In0.4375Ga0.5625As0.4375Sb0.5625/In0.75Al0.25P on Al0.75Ga0.25As(110) | ML-HSE06 + spin-orbit coupling (remark: this method failed a lab check) | electron barrier from the first layer into the second: 0.45 eV
In0.1875Al0.8125As0.5625P0.4375/GaAs on In0.1875Ga0.8125As(001) | ML-HSE06 + spin-orbit coupling (remark: this method failed a lab check) | electron barrier from the first layer into the second: -0.16 eV
In0.625Ga0.375Sb/In0.125Al0.5625Ga0.3125As0.125Sb0.875 on MgTe(110) | ML-HSE06 + spin-orbit coupling (remark: this method failed a lab check) | electron barrier from the first layer into the second: 0.36 eV
InGaAs (43.75% In)/AlSb heterojunction, (001) orientation, at the in-plane lattice constant of InAs | ML-HSE06 + spin-orbit coupling (remark: this method failed a lab check) | electron barrier from the first layer into the second: 1.27 eV
Al0.8125Ga0.1875As0.9375P0.0625/MgSSe (6.25% Se) heterojunction, (001) orientation, at the in-plane lattice constant of GaSb | ML-HSE06 + spin-orbit coupling (remark: this method failed a lab check) | electron barrier from the first layer into the second: 0.42 eV
Al0.8125Ga0.1875As0.8125Sb0.1875/Zn0.1875Cd0.3125Mg0.5Se heterojunction, (110) orientation, at the in-plane lattice constant of GaAs | ML-HSE06 + spin-orbit coupling (remark: this method failed a lab check) | electron barrier from the first layer into the second: -0.25 eV
In0.3125Ga0.6875As0.1875Sb0.8125/AlSb heterojunction, (110) orientation, at the in-plane lattice constant of InP | ML-HSE06 + spin-orbit coupling (remark: this method failed a lab check) | electron barrier from the first layer into the second: 0.18 eV
In0.8125Al0.1875As/In0.0625Ga0.9375Sb on GaSb(001) | ML-HSE06 + spin-orbit coupling (remark: this method failed a lab check) | electron barrier from the first layer into the second: 0.60 eV
SiGe (71.875% Ge)/GaPSb (68.75% Sb) heterojunction, (001) orientation, at the in-plane lattice constant of Si0.6875Ge0.3125 | ML-HSE06 + spin-orbit coupling (remark: this method failed a lab check) | electron barrier from the first layer into the second: 0.06 eV
InGaAs (31.25% In)/AlSb heterojunction, (001) orientation, at the in-plane lattice constant of InP | ML-HSE06 + spin-orbit coupling (remark: this method failed a lab check) | electron barrier from the first layer into the second: 0.82 eV
In0.4375Ga0.5625As0.6875Sb0.3125/GaPSb (68.75% Sb) heterojunction, (001) orientation, at the in-plane lattice constant of GaSb | ML-HSE06 + spin-orbit coupling (remark: this method failed a lab check) | electron barrier from the first layer into the second: 0.45 eV
InGaN (12.5% In)/In0.125Al0.625Ga0.25N heterojunction, (10−10) orientation, at the in-plane lattice constant of GaN | ML-HSE06 + spin-orbit coupling (remark: this method failed a lab check) | electron barrier from the first layer into the second: 0.58 eV
CdMgTe (75% Cd)/CdMgTe (93.75% Cd) heterojunction, (001) orientation, at the in-plane lattice constant of CdTe | ML-HSE06 + spin-orbit coupling (remark: this method failed a lab check) | electron barrier from the first layer into the second: -0.17 eV
InN/AlAs0.75P0.25 on AlP(110) | ML-HSE06 + spin-orbit coupling (remark: this method failed a lab check) | electron barrier from the first layer into the second: 0.94 eV
In0.1875Al0.8125As0.5625Sb0.4375/In0.375Al0.625As0.75P0.25 heterojunction, (110) orientation, at the in-plane lattice constant of GaSb | ML-HSE06 + spin-orbit coupling (remark: this method failed a lab check) | electron barrier from the first layer into the second: -0.51 eV
InGaAs (12.5% In)/InGaP (75% In) heterojunction, (001) orientation, at the in-plane lattice constant of Al0.125Ga0.875As | ML-HSE06 + spin-orbit coupling (remark: this method failed a lab check) | electron barrier from the first layer into the second: 0.09 eV
InAlN (37.5% In)/CdZnO (12.5% Cd) heterojunction, (0001) orientation, at the in-plane lattice constant of GaN | ML-HSE06 + spin-orbit coupling (remark: this method failed a lab check) | electron barrier from the first layer into the second: -0.31 eV
InAsP (31.25% P)/InP heterojunction, (001) orientation, at the in-plane lattice constant of In0.75Al0.25As | ML-HSE06 + spin-orbit coupling (remark: this method failed a lab check) | electron barrier from the first layer into the second: 0.32 eV
In0.75Ga0.25As0.5P0.5/In0.0625Al0.625Ga0.3125As on In0.5625Al0.4375P(001) | ML-HSE06 + spin-orbit coupling (remark: this method failed a lab check) | electron barrier from the first layer into the second: 0.66 eV
SiGe (56.25% Ge)/SiGe (62.5% Ge) heterojunction, (001) orientation, at the in-plane lattice constant of Si0.78125Ge0.21875 | ML-HSE06 + spin-orbit coupling (remark: this method failed a lab check) | electron barrier from the first layer into the second: 0.02 eV
AlGaSb (75% Al)/InP heterojunction, (001) orientation, at the in-plane lattice constant of InP | ML-HSE06 + spin-orbit coupling (remark: this method failed a lab check) | electron barrier from the first layer into the second: -0.58 eV
In0.5625Ga0.4375As0.9375P0.0625/AlAsSb (93.75% Sb) heterojunction, (001) orientation, at the in-plane lattice constant of InP | ML-HSE06 + spin-orbit coupling (remark: this method failed a lab check) | electron barrier from the first layer into the second: 0.87 eV
InGaAs (37.5% In)/In0.1875Al0.8125As0.875Sb0.125 heterojunction, (001) orientation, at the in-plane lattice constant of InP | ML-HSE06 + spin-orbit coupling (remark: this method failed a lab check) | electron barrier from the first layer into the second: 0.82 eV
InGaN (18.75% In)/InAlN (6.25% In) heterojunction, (0001) orientation, at the in-plane lattice constant of Al0.375Ga0.625N | ML-HSE06 + spin-orbit coupling (remark: this method failed a lab check) | electron barrier from the first layer into the second: 1.54 eV
CdS0.6875Te0.3125/In0.6875Ga0.3125As on InP(001) | ML-HSE06 + spin-orbit coupling (remark: this method failed a lab check) | electron barrier from the first layer into the second: -0.25 eV
Si0.15625Ge0.71875Sn0.125/SiSn (3.125% Sn) heterojunction, (001) orientation, at the in-plane lattice constant of Si0.75Ge0.25 | ML-HSE06 + spin-orbit coupling (remark: this method failed a lab check) | electron barrier from the first layer into the second: -0.31 eV
In0.4375Al0.125Ga0.4375As/MgSeTe (6.25% Te) heterojunction, (001) orientation, at the in-plane lattice constant of AlAs | ML-HSE06 + spin-orbit coupling (remark: this method failed a lab check) | electron barrier from the first layer into the second: 0.59 eV
InAlN (6.25% In)/InGaN (18.75% In) heterojunction, (10−10) orientation, at the in-plane lattice constant of ZnO | ML-HSE06 + spin-orbit coupling (remark: this method failed a lab check) | electron barrier from the first layer into the second: -1.24 eV
InAlP (50% In)/InAlAs (25% In) heterojunction, (001) orientation, at the in-plane lattice constant of In0.375Al0.625As | ML-HSE06 + spin-orbit coupling (remark: this method failed a lab check) | electron barrier from the first layer into the second: 0.22 eV
In0.5625Al0.4375As0.4375P0.5625/In0.25Al0.0625Ga0.6875As on GaSb(001) | ML-HSE06 + spin-orbit coupling (remark: this method failed a lab check) | electron barrier from the first layer into the second: -0.58 eV
AlAsSb (81.25% Sb)/InAsP (62.5% P) heterojunction, (001) orientation, at the in-plane lattice constant of InP | ML-HSE06 + spin-orbit coupling (remark: this method failed a lab check) | electron barrier from the first layer into the second: -0.77 eV
In0.125Al0.25Ga0.625Sb/In0.125Ga0.875As0.3125Sb0.6875 on In0.0625Ga0.9375Sb(001) | ML-HSE06 + spin-orbit coupling (remark: this method failed a lab check) | electron barrier from the first layer into the second: -0.56 eV